Surrogate-model predictions

Formula  Method  Remark  Work of separation [J/m²]
film of hexagonal MgTe(10-10) on hexagonal CdS(11-20)  estimated r2SCAN+rVV10  -  0.54
P-3m1 TiSe2(0001) on R-3m RbSmS2(11-20)  estimated r2SCAN+rVV10  this method failed a lab check: work of separation  0.38
Fm-3m Cu(111) on R3m KBrO3(11-20)  estimated r2SCAN+rVV10  this method failed a lab check: work of separation  0.7
Pnma Ru4Si3(001) on I4/mmm OsAl2(001)  estimated r2SCAN+rVV10  this method failed a lab check: work of separation  3.26
Im-3m Na(100) on Fm-3m CaSe(100)  estimated r2SCAN+rVV10  this method failed a lab check: work of separation  0.43
P4/nmm ThOTe(001) on Pm-3m UO3(100)  estimated r2SCAN+rVV10  -  0.69
I-42m Cu2HgGeS4(001) on I4/m Ba2CaWO6(110)  estimated r2SCAN+rVV10  -  0.87
film of cubic TiCoSb(110) on cubic RbH(110)  estimated r2SCAN+rVV10  -  1.39
Pbam PbZrO3(011) on I41/amd YPO4(100)  estimated r2SCAN+rVV10  -  0.88
film of cubic SrPd2(111) on hexagonal GaS(0001)  estimated r2SCAN+rVV10  this method failed a lab check: work of separation  0.98
film of rhombohedral NiBr2(0001) on rhombohedral BaGeF6(01-12)  estimated r2SCAN+rVV10  -  0.15
film of cubic SrTiO3(100) on chalcopyrite MgGeP2(100)  estimated r2SCAN+rVV10  -  0.86
film of cubic Pd16S7(110) on bcc Cs(110)  estimated r2SCAN+rVV10  -  1.32
C(001) (diamond type) with a Ru(0001) overlayer  estimated r2SCAN+rVV10  this method failed its lab check  3.98
film of bcc V(111) on C15 LuIr2(100)  estimated r2SCAN+rVV10  -  5.44
P21/c Co2Al9(001) on Im-3m W(100)  estimated r2SCAN+rVV10  -  5.21
film of tetragonal TiAl3(101) on pyrochlore Bi2Ru2O7(111)  estimated r2SCAN+rVV10  -  4.11
film of orthorhombic Cu2GeTe3(010) on tetragonal Mo5Ge3(110)  estimated r2SCAN+rVV10  -  2.15
film of hexagonal Hf(10-10) on hexagonal YGa2(11-20)  estimated r2SCAN+rVV10  -  3.08
film of fcc Pt(110) on tetragonal AgTcO4(112)  estimated r2SCAN+rVV10  this method failed a lab check: work of separation  1.32
film of antifluorite Rh2P(100) on cubic LaH2(110)  estimated r2SCAN+rVV10  -  3.18
Fm-3m Co2FeAl(100) on P4/mmm MnPt(001)  estimated r2SCAN+rVV10  -  5.22
P6/mmm SrAg5(10-10) on Fm-3m Al(110)  estimated r2SCAN+rVV10  -  1.84
film of hexagonal Ni3N(0001) on trigonal SrZn2P2(0001)  estimated r2SCAN+rVV10  this method failed a lab check: work of separation  2.43
Cmcm Pd3Te2(010) on Pm-3m Ba3SnO(100)  estimated r2SCAN+rVV10  -  1.88
film of D0a TaNi3(010) on c-BN(110)  estimated r2SCAN+rVV10  this method failed a lab check: work of separation  2.45
film of tetragonal Zr2Si(101) on trigonal SrMg2As2(10-11)  estimated r2SCAN+rVV10  this method failed a lab check: work of separation  1.54
film of hexagonal LaGa2(10-12) on orthorhombic BaAg2(112)  estimated r2SCAN+rVV10  -  1.47
film of cubic LaH2(111) on monoclinic Nb2Se3(10-1)  estimated r2SCAN+rVV10  -  1.49
film of β′-NbRu(101) on monoclinic BaBiO3(111)  estimated r2SCAN+rVV10  this method failed a lab check: work of separation  3.73
film of fcc Cu(110) on spinel MgSc2S4(110)  estimated r2SCAN+rVV10  this method failed a lab check: work of separation  1.26
Fm-3m ScSb(100) on P-4m2 Si3Ge(110) [diamond structure (100)]  estimated r2SCAN+rVV10  this method failed a lab check: work of separation  1.09